R-3c AlF3(0001) on R-3c Ba3W2O9(01-12)
functional: ML-r2SCAN+rVV10
remark: this method failed a lab check
work of separation: 1.12 J/m2

Pm-3m Ca3SnO(110) with a R-3m RbDyS2(10-14) overlayer
functional: ML-r2SCAN+rVV10
remark: this method failed a lab check
work of separation: 0.63 J/m2

R-3m Sb(0001) with a P63/mmc Ti2GaN(0001) overlayer
functional: ML-r2SCAN+rVV10
remark: this method failed a lab check
work of separation: 2.21 J/m2

P63/mmc WSe2(0001) with an I4/mcm Ni2B(211) overlayer
functional: ML-r2SCAN+rVV10
remark: this method failed a lab check
work of separation: 0.86 J/m2

R-3m RbHoSe2(11-20) with an I-43d Sc4C3(100) overlayer, fit 2
functional: ML-r2SCAN+rVV10
remark: this method failed a lab check
work of separation: 1.13 J/m2

I41/amd BaCu2O2(001) with an Im-3m Cs(100) overlayer
functional: ML-r2SCAN+rVV10
remark: this method failed a lab check
work of separation: 0.70 J/m2

I41/a BaWO4(001) on Pnma BaCeO3(010)
functional: ML-r2SCAN+rVV10
remark: this method failed a lab check
work of separation: 1.07 J/m2

P-1 HfZrO4(001) [baddeleyite (001)] with an Ima2 Ca2Al2O5(110) overlayer
functional: ML-r2SCAN+rVV10
remark: this method failed a lab check
work of separation: 1.75 J/m2

P2/c MgWO4(010) with a P6/mmm SrPd5(0001) overlayer
functional: ML-r2SCAN+rVV10
remark: this method failed a lab check
work of separation: 1.01 J/m2

Pm-3m TiRu(110) with a Pnma Cr3C(010) overlayer
functional: ML-r2SCAN+rVV10
remark: this method failed a lab check
work of separation: 5.63 J/m2

P63/mmc Co(10-11) on Fm-3m MgO(100)
functional: ML-r2SCAN+rVV10
remark: this method failed a lab check
work of separation: 1.02 J/m2

I-42d CuGaS2(101) with a Fm-3m ScN(100) overlayer
functional: ML-r2SCAN+rVV10
remark: this method failed a lab check
work of separation: 0.73 J/m2